Approximate values: calculated results with some random noise added.

This section concerns Cl as an interstitial at the interface of Si0.75Ge0.25 on Si(001) (1.69×10¹⁴ per cm²) (remark: the alloy is an ordered stand-in), whose energy of an interstitial in bulk Si relative to the main interface site in approximate HSE is 0.05 eV.
Using approximate HSE, we find that the relative energy when substituting for Si in the bulk-like region of Si (main interface site = 0) for Sn in place of Ge or Si at the interface of Si0.75Ge0.25 on Si(001) (1.69×10¹⁴ per cm²) (remark: the alloy is an ordered stand-in) is about 0.1 eV.
According to approximate HSE, the energy for Ga-site substitution in the In0.5Ga0.5As interior with respect to the main interfacial site for Sc substituting for Al, Ga or In at the In0.5Al0.5As/In0.5Ga0.5As(001) interface (1.44×10¹⁴/cm²) equals 0.08 eV.
The approximate r²SCAN result for the energy for As-site substitution in the GaAs interior with respect to the main interfacial site of P in place of As at the interface of In0.25Ga0.75As on GaAs(001) (1.56×10¹⁴ per cm²) is about 0.0 eV.
For reference, the approximate r²SCAN energy difference ΔE (substitutional site in the 3rd Si atomic plane minus main interfacial site) for substitutional Mg on Ge or Si sites at the Si0.75Ge0.25/Si(110) interface (1.19×10¹⁴/cm²) (remark: another sort of site lies lower; the alloy is an ordered stand-in) is about 0.2 eV.
Evaluating the site energy w.r.t. the main interface site (substituting for Ga, 4th GaSb atomic layer) for Zn in place of Ga at the interface of InAs on GaSb(001) (1.33×10¹⁴ per cm²) with approximate r²SCAN gives 0.07 eV.
System: substitutional Tl on Ge or Si sites at the Si0.75Ge0.25/Si(001) interface (1.69×10¹⁴/cm²) (remark: the alloy is an ordered stand-in); functional: approximate HSE; relative energy when substituting for Si in the first Si0.75Ge0.25 atomic layer (main interface site = 0): about 0.0 eV.
The energy for Si-site substitution in the Si0.75Ge0.25 interior with respect to the main interfacial site obtained with approximate HSE for Tl in place of Ge or Si at the interface of Si on Si0.75Ge0.25(001) (1.66×10¹⁴ per cm²) (remark: the alloy is an ordered stand-in) is 0.00 eV.
The approximate r²SCAN number for the relative energy when substituting for Ge in the bulk-like region of Ge (main interface site = 0) of Sn substituting for Ge or Si at the Ge/Si(110) heterointerface (1.59×10¹⁴/cm²) is 0.00 eV.
Our approximate r²SCAN estimate of the dopant energy on the Ge lattice site in the second Ge atomic layer from the interface, relative to the primary interface site for the Si0.5Ge0.5/Ge(001) heterojunction with an interfacial Ge or Si atom replaced by Sn (1.55×10¹⁴/cm²) (remark: the alloy is an ordered stand-in) is -0.03 eV.
Checked the approximate r²SCAN E(Ga site, GaN atomic layer 3) − E(main interface site) for B substituting for Al or Ga at the Al0.25Ga0.75N/GaN(0001) interface (2.85×10¹⁴/cm²) and got about 0.07 eV.
With approximate r²SCAN, the dopant energy on the Si lattice site in the second Si atomic layer from the interface, relative to the primary interface site for Sn substituting for Si at the interface between GaP and the Si(001) substrate (1.69×10¹⁴/cm²) is about 0.21 eV.
Checked the approximate r²SCAN ΔE (substituting for In in In0.5Ga0.5As atomic layer 2, relative to the main interface site) for Cd substituting for Ga or In at the In0.5Ga0.5As/InP(001) interface (1.43×10¹⁴/cm²) and got about 0.05 eV.
For Te substituting for As or P at the In0.5Al0.5As/InP(001) interface (1.43×10¹⁴/cm²), we find the approximate r²SCAN ΔE (substituting for P in InP atomic layer 2, relative to the main interface site) to be about 0.01 eV.
The approximate r²SCAN prediction for the E(Si site, 1st atomic layer of Si) − E(main interface site) of substitutional Be on Ge or Si sites at the Si0.5Ge0.5/Si(111) interface (1.95×10¹⁴/cm²) (remark: the alloy is an ordered stand-in) is 0.27 eV.
The relative energy when substituting for Si in the bulk-like region of Si (main interface site = 0) obtained with approximate HSE for substitutional P on Ge or Si sites at the Si0.5Ge0.5/Si(110) interface (1.19×10¹⁴/cm²) (remark: the alloy is an ordered stand-in) is about 0.01 eV.
[approximate r²SCAN] The interstitial energy in the In0.25Ga0.75As interior with respect to the main interface site for Cl as an interstitial at the interface of In0.25Ga0.75As on GaAs(001) (1.56×10¹⁴ per cm²) is about -0.05 eV.
Note that the approximate r²SCAN ΔE (substituting for P in In0.5Ga0.5P atomic layer 2, relative to the main interface site) for C substituting for As or P at the In0.5Ga0.5P/GaAs(001) interface (1.56×10¹⁴/cm²) is 0.05 eV.
